These calculated values have been blurred a little, so none is exact

approximate r2SCAN predicts that the In_La–V_La complex in the -3 charge state in La2O3 (hexagonal) has a hopping barrier for long-range diffusion (within the (0 0 1) plane) of 1.53 eV.
approximate HSE06 gives the +2 state of diffusing Be interstitials in rhombohedral LaAlO3 a hopping barrier for long-range diffusion (in all three dimensions) of 0.73 eV.